# Machine-learning estimates

ML-r2SCAN run on amorphous SiO2/HfO2 with an oxide layer of 75% Ra and 25% Ce (remark: a learned potential made the glass; this method failed a lab check; the HfO2 is largely crystalline) finished: threshold shift = -0.91 V
ML-r2SCAN run on SiO2/HfO2 (amorphous, oxide dipole layer with Co/Y = 50/50, Co + Y dose: 3.6×10¹⁴ atoms/cm²) (remark: a learned potential made the glass; this method failed a lab check; the HfO2 is largely crystalline) finished: threshold shift = -0.33 V
ML-r2SCAN run on amorphous SiO2/HfO2 gate stack with 75% P–25% Sc oxide dipole layer (remark: a learned potential made the glass; this method failed a lab check; the HfO2 is largely crystalline) finished: threshold shift = -0.39 V
ML-r2SCAN run on amorphous SiO2/HfO2 gate stack with 75% B–25% Mo oxide dipole layer (remark: a learned potential made the glass; this method failed a lab check; the HfO2 is largely crystalline) finished: threshold shift = -0.20 V
ML-r2SCAN run on a-SiO2/a-HfO2 interface with PbO_x interlayer (remark: a learned potential made the glass; this method failed a lab check; the HfO2 is largely crystalline) finished: threshold shift = -0.91 V
ML-r2SCAN run on MoO_x-inserted amorphous SiO2/HfO2 at a cation dose of 10.9×10¹⁴ cm⁻² (remark: a learned potential made the glass; this method failed a lab check; the HfO2 is largely crystalline) finished: threshold shift = -0.25 V
ML-r2SCAN run on amorphous SiO2/HfO2 gate stack with 75% Sc–25% Gd oxide dipole layer (remark: a learned potential made the glass; this method failed a lab check; the HfO2 is largely crystalline) finished: threshold shift = -0.21 V
ML-r2SCAN run on amorphous SiO2/HfO2 with an oxide layer of 75% Pa and 25% Tb (remark: a learned potential made the glass; this method failed a lab check; the HfO2 is largely crystalline) finished: threshold shift = -0.17 V
ML-r2SCAN run on amorphous SiO2/HfO2 gate stack with 75% Lu–25% Te oxide dipole layer (remark: a learned potential made the glass; this method failed a lab check; the HfO2 is largely crystalline) finished: threshold shift = -0.32 V
ML-r2SCAN run on amorphous SiO2/HfO2 gate stack with 50% Al–50% V oxide dipole layer (remark: a learned potential made the glass; this method failed a lab check; the HfO2 is largely crystalline) finished: threshold shift = 0.03 V
ML-r2SCAN run on amorphous SiO2/HfO2 gate stack with 75% Ca–25% Mo oxide dipole layer (remark: a learned potential made the glass; this method failed a lab check; the HfO2 is largely crystalline) finished: threshold shift = -0.67 V
ML-r2SCAN run on amorphous SiO2/HfO2 gate stack with 75% Tl–25% Sr oxide dipole layer (remark: a learned potential made the glass; this method failed a lab check; the HfO2 is largely crystalline) finished: threshold shift = -1.18 V
ML-r2SCAN run on amorphous SiO2/HfO2 gate stack with 75% Na–25% Sn oxide dipole layer (remark: a learned potential made the glass; this method failed a lab check; the HfO2 is largely crystalline) finished: threshold shift = -1.26 V
ML-r2SCAN run on amorphous SiO2/HfO2 gate stack with 75% Be–25% In oxide dipole layer (remark: a learned potential made the glass; this method failed a lab check; the HfO2 is largely crystalline) finished: threshold shift = 0.06 V
ML-r2SCAN run on SiO2/HfO2 (amorphous, oxide dipole layer with Ca/Zr = 50/50, Ca + Zr dose: 3.6×10¹⁴ atoms/cm²) (remark: a learned potential made the glass; this method failed a lab check; the HfO2 is largely crystalline) finished: threshold shift = -0.49 V
ML-r2SCAN run on SiO2/HfO2 (amorphous, oxide dipole layer with Al/La = 50/50, Al + La dose: 3.6×10¹⁴ atoms/cm²) (remark: a learned potential made the glass; this method failed a lab check; the HfO2 is largely crystalline) finished: threshold shift = -0.35 V